Estimates, from a fitted model

# ML-estimated elastic stiffness constant C12 [GPa]
Eu2TiSiC: 40.3
BaFeTe<sub>2</sub>: 25.7
HoRh<sub>6</sub>Al<sub>6</sub>: 110
Cl<sub>2</sub>CaMo<sub>4</sub>O<sub>12</sub>: 33.5
Ca<sub>0.71</sub>Gd<sub>0.29</sub>F<sub>2.18</sub>: 56
Ag<sub>0.95</sub>Au<sub>0.05</sub>: 92
FeSnNi (space group Fm-3m): 93
K<sub>6</sub>InClO<sub>4</sub>: 20.8
FeGaO<sub>2</sub>: 122
Cu<sub>2</sub>SiN<sub>4</sub>O<sub>14</sub>: 14.6
Ag<sub>0.8</sub>K<sub>0.2</sub>Br: 21.7
bismuth monosulfide (BiS) (space group P6<sub>3</sub>/mmc): 34.4
thulium phosphide (TmP): 27.3
CsCa<sub>3</sub>FeBr<sub>3</sub>F<sub>7</sub>: 27.3
TmMg<sub>3</sub>Tl: 30.2
LuPt2B2C: 191
NbNi<sub>2</sub>S: 131
YFe: 46.7
MnINi<sub>2</sub>: 53
Ag<sub>0.97</sub>Au<sub>0.03</sub>: 92
Ge2Pd: 93
Pr2Zr0.2Ti1.8O7 (space group Fd-3m): 125
bismuth nitride (BiN): 50
Ti<sub>0.71</sub>B<sub>0.29</sub>: 90